Surrogate-model predictions

Formula	Method	Remark	Result
Fe (110) on Y2SiO5 (001)	surrogate r2SCAN+rVV10	this method failed a lab check: a work of adhesion's change between two substrates	interfacial cleavage energy 1.1 J m-2
cubic LaS (100) on top of rhombohedral HgIn (11-20)	surrogate r2SCAN+rVV10	-	work of separation (WoS) 1.3 J m-2
γ′-Cu3Al (021) on top of CaCu5-type ThIr5 (10-10)	surrogate r2SCAN+rVV10	-	work of separation (WoS) 4.3 J m-2
P63mc MgTe(11-20) on Pbca ZnSb(100)	surrogate r2SCAN+rVV10	-	work of separation (WoS) 0.4 J m-2
Fm-3m Co2MnSi(110) on I4/mcm W5Si3(110)	surrogate r2SCAN+rVV10	-	work of separation (WoS) 4.1 J m-2
orthorhombic MoP2 (010) on top of orthorhombic Ti6Ge5 (110)	surrogate r2SCAN+rVV10	-	work of separation (WoS) 2.9 J m-2
CrB-type NiB (010) on top of cubic InP (100)	surrogate r2SCAN+rVV10	this method failed a lab check: work of separation	work of separation (WoS) 2.2 J m-2
antiperovskite Ti3InN (100) on top of rhombohedral AgScO2 (01-12)	surrogate r2SCAN+rVV10	this method failed a lab check: work of separation	work of separation (WoS) 2.2 J m-2
tetragonal CuGaTe2 (110) on top of tetragonal Ba2OTe (001)	surrogate r2SCAN+rVV10	-	work of separation (WoS) 0.3 J m-2
Pt (001) on NiGe (210)	surrogate r2SCAN+rVV10	this method has passed no lab check, and failed one on pairs that react	interfacial cleavage energy 3.6 J m-2
F-43m AlAs(110) on I-42d CdGeAs2(100)	surrogate r2SCAN+rVV10	-	work of separation (WoS) 0.9 J m-2
I4/mmm NbPd3(001) on Fd-3m Pd13Te3(100)	surrogate r2SCAN+rVV10	-	work of separation (WoS) 4.3 J m-2